crystal  space group  system  theory  formation energy [eV]
ordered HgTe₀.₂₅Se₀.₇₅  Pmm2  V_Se⁰ defect, Se-rich conditions  ML-r2SCAN+rVV10  1.29
CuInSi₄P₄  P1  V_In⁰ defect, In-rich conditions  ML-r2SCAN+rVV10  3.21
AlGaPb₂O₅  P2₁  V_O⁰ defect, O-rich conditions  ML-DFT-r2SCAN  4.13
SmPtSn  Pnma  V_Sm⁰ defect, Sm-rich conditions  ML-DFT-r2SCAN  3.66